Learned estimates of DFT results for known or invented materials:

We ran ML-r²SCAN+rVV10 with HSE06 band edges on a vacant Al site (Va_Al) in ordered In₀.₂₅Al₀.₇₅P (P4̄3m, #215) (remark: further charges may be stable) and found that its (+/0) charge transition level above the VBM is 0.99 eV.
When amorphous Cu86Fe9N5 is calculated with ML-DFT-r2SCAN (remark: a learned potential made the glass), the mass density is 8.45 g/cc.
We ran ML-r²SCAN with HSE06 band edges on the Nb₄N₅–Ge(111) interface (remark: this method failed a lab check) and found that its Schottky barrier height for electrons is 0.67 eV.
We ran ML-DFT-r2SCAN on SnPtGa₂ (Cmcm, #63) and found that its ΔH_f is -0.35 eV per atom.
We ran ML-r²SCAN with HSE06's shift on melt-quenched amorphous TaTiLaNbOx (Ta:Ti:La:Nb = 36:30:29:5) (remark: a learned potential made the glass; this method failed a lab check) and found that its predicted band gap energy by the Tauc method is 4.45 eV.
We ran ML-DFT-HSE06 on ScAl₄Ga₄N₉ (P4̄m2, #115) and found that its predicted band gap E_g is 4.09 eV.
We ran ML-DFT-r2SCAN on PrAg₄Al (F4̄3m, #216) and found that its K_0 is 90 GPa.
When barium nickel tantalate (112̄0) (P3̄m1, #164) (from the bulk band edges) is calculated with ML-r²SCAN+U, the E_vac − E_VBM is 6.45 eV.
When NdSm₂CrSnS₇ (C2, #5) is calculated with ML-DFT-r2SCAN, the G is 34.5 GPa.
We ran ML-r²SCAN+rVV10 on Sr₃BeO₄ (Pbcm, #57) and found that its G is 55 GPa.
When the (103) surface of ZnInAlS4 (I-4) is calculated with ML-DFT-r2SCAN, the surface energy γ is 0.67 J/m^2.
When ErMg(110) (Pm3̄m) on ZrO₂(100) (Pca2₁) is calculated with ML-r²SCAN+rVV10 with HSE06 band edges (remark: this method failed a lab check; 4f levels left out), the Schottky barrier height for electrons is 0.89 eV.
We ran ML-DFT-PBEsol on Mo2Ga5Ge (I4mm) and found that its G is 92 GPa.
We ran ML-DFT-r2SCAN on amorphous SiO2/HfO2 with an oxide layer of 50% Eu and 50% Sm (remark: a learned potential made the glass; this method failed a lab check; the HfO2 is largely crystalline) and found that its shift in threshold voltage is -0.466 V.
When SrCrB₃O₇ (Cmme, #67) is calculated with ML-r²SCAN+U and HSE06, the electronic part of the relative permittivity (ε_el) is 3.39.
We ran ML-DFT-r2SCAN on CoNi₄Pd₃ (001) (I4/mmm, #139) and found that its work function Φ is 4.70 eV.
We ran an ML model of the study of adsorption in HSE06 (starting from r²SCAN's structures) on NiIn₂O₄ (121) (Imma, #74) and found that its E_ad of F using HSE06 is 0.25 eV.
We ran ML-r²SCAN with HSE06's shift on melt-quenched amorphous Pb–In–Se (39 at.% Pb, 27 at.% In and 34 at.% Se) (remark: a learned potential made the glass; this method failed a lab check) and found that its predicted band gap energy by the Tauc method is 0.83 eV.
We ran ML-DFT-HSE06 on Ta₂Bi₄PbSe₂O₁₀ (Cmcm, #63) and found that its predicted band gap E_g is 1.54 eV.
When the Fe–Cd₂SeTe(110) interface is calculated with ML-DFT-r2SCAN, the γ_int is 3.29 J/m^2.
When rhenium triboride (101̄1) (P6̄m2, #187) is calculated with ML-r²SCAN+rVV10, the surface energy γ is 3.56 J/m^2.
When a neutral vacant Cu site (Va_Cu) in Sc₁₂Cu₆In (Im3̄, #204) (Cu-rich growth conditions) is calculated with ML-DFT-r2SCAN, the formation energy is 1.19 eV.
When Ca₂HfZrO₆ (P4₂/n, #86) is calculated with ML-DFT-r2SCAN (remark: without LO-TO splitting), the ω_max(Γ) is 798 1/cm.
We ran ML-DFT-r2SCAN on the (20-3) surface of Ti2V3N4 (C2/m) and found that its work function Φ is 3.26 eV.